Surrogate-model predictions

Within ML-estimated HSE, Al_Si-Na_Si in 3C-SiC [F4̄3m] is found to have a binding energy (> 0 is attractive) for Al_Si⁰ + Na_Si⁺¹ ⇌ (Al_Si–Na_Si)⁺¹ of 0.43 eV.
Within estimated HSE, diffusion of interstitial scandium in diamond-cubic Si [Fd3̄m] (+3 charge state) is found to have a migration barrier of 1.62 eV.
Within ML-estimated HSE, Ga_Ge-Zn_Ge in diamond-cubic Ge [Fd3̄m] (remark: shallow levels aren't counted) is found to have a (-2/-1) defect level above the top of the valence band of 0.27 eV.
Within surrogate r²SCAN, diffusion of interstitial ruthenium in polar orthorhombic HfO₂ [Pca2₁] (+2 charge state) is found to have a migration barrier of 3.28 eV.
In_Zr-Mo_Zr in monoclinic ZrO₂ was studied in surrogate HSE, where its binding energy (> 0 is attractive) for neutral defects equals 2.98 eV.
Within estimated HSE, Se_As-Beᵢ in CuAu-type InGaAs₂ (alloy in an ordered configuration) is found to have a binding energy (> 0 is attractive) for Se_As⁺¹ + Beᵢ⁺² + 2 e⁻ ⇌ (Se_As–Beᵢ)⁺¹ of -0.22 eV.
Within ML-estimated HSE, Mo_In-Sc_In in bixbyite In₂O₃ [Ia3̄] (remark: shallow levels aren't counted) is found to have a (+2/+3) defect level above the top of the valence band of 1.64 eV.
Be_La-Liᵢ in hexagonal La₂O₃ [P3̄m1] was studied in ML-HSE (remark: shallow levels aren't counted), where its donor ionization energy (0/+1) equals 4.3 eV.
Within estimated HSE, Si_N-Naᵢ in hexagonal BN is found to have a binding energy (> 0 is attractive) for Si_N⁺¹ + Naᵢ⁺¹ ⇌ (Si_N–Naᵢ)⁺² of -0.56 eV.
Ca_Al-Nᵢ in corundum (Al₂O₃) was studied in estimated HSE, where its binding energy (> 0 is attractive) for Ca_Al⁻¹ + Nᵢ⁺¹ ⇌ (Ca_Al–Nᵢ)⁰ equals 0.98 eV.
B_Ga-Ge_Ga in beta-Ga₂O₃ was studied in ML-predicted HSE, where its binding energy (> 0 is attractive) for B_Ga⁰ + Ge_Ga⁺¹ ⇌ (B_Ga–Ge_Ga)⁺¹ equals 0.08 eV.
Within ML-estimated HSE, Cu_Ge-V_Ge in zinc-blende SiGe [F4̄3m] (alloy in an ordered configuration) is found to have a binding energy (> 0 is attractive) for neutral defects of 1.22 eV.
Within ML-predicted HSE, B_C-Bi_C in cubic diamond (C) (remark: shallow levels aren't counted) is found to have an acceptor ionization energy (-1/0) of 4.75 eV.
Within ML-HSE, Ge_Be-Na_Be in wurtzite BeO [P6₃mc] (remark: shallow levels aren't counted) is found to have a (-3/-1) defect level above the top of the valence band of 8.63 eV.
Within ML-r²SCAN, diffusion of interstitial phosphorus in cuprite Cu₂O [Pn3̄m] (-1 charge state) is found to have a migration barrier of 0.89 eV.
Ni on Mo's site next to Y on Mo's site in 2H-MoS2 [P63/mmc] was studied in estimated HSE (remark: shallow levels aren't counted), where its acceptor ionization energy (-1/0) equals 0.06 eV.